Estimated by a model fitted to DFT

estimated HSE06 run on monoclinic hafnium dioxide (P21/c, No. 14), Te-Cu pair (Te_O–Cu_i) (remark: shallow levels aren't counted) finished: double donor level (+/2+) above Ev = 2.25 eV